Estimated by a model fitted to DFT

We ran surrogate HSE on a Mn interstitial neighboring a F interstitial (Mn_i–F_i) in monoclinic HfO2 (P21/c) and found that its pairing energy for (F_i–Mn_i)^+ formed from F_i^- + Mn_i^2+ (energy released on pairing) is 0.88 eV. We ran ML-predicted HSE on a Zr atom occupying a Hf lattice site neighboring an I atom occupying an O lattice site (Zr_Hf–I_O) in hafnon (HfSiO4) and found that its pairing energy for E_F = E_v + E_g/2 (energy released on pairing) is 0.21 eV. We ran ML-predicted HSE on a Ti atom occupying a Si lattice site neighboring a Cl atom occupying a C lattice site (Ti_Si–Cl_C) in 4H-SiC (P63mc) and found that its pairing energy for (Cl_C–Ti_Si)^0 formed from Cl_C^0 + Ti_Si^0 (energy released on pairing) is 1.44 eV. We ran ML-estimated HSE on a vanadium interstitial neighboring a Sn atom occupying a Ga lattice site in wurtzite GaN and found that its pairing energy for p-type limit, E_F = E_v (energy released on pairing) is -1.45 eV. When Se on Si's site next to interstitial K in diamond cubic Si (Fd-3m) is calculated with estimated HSE, the pairing energy for (Se_Si–K_i)^+ formed from Se_Si^0 + K_i^+ (energy released on pairing) is 0.53 eV. We ran surrogate HSE on a Cr interstitial neighboring a B atom occupying a Ge lattice site (Cr_i–B_Ge) in zinc blende Si0.5Ge0.5 (alloy with ordered site occupancy) and found that its pairing energy for neutral defects (energy released on pairing) is 1.34 eV. We ran estimated HSE on an Y atom occupying a Ga lattice site neighboring a Li atom occupying a Ga lattice site (Y_Ga–Li_Ga) in monoclinic Ga2O3 and found that its pairing energy for neutral defects (energy released on pairing) is 0.57 eV. We ran ML-HSE on Ca on Al's site next to interstitial Al in wurtzite AlN (P63mc) and found that its pairing energy for neutral defects (energy released on pairing) is 5.21 eV.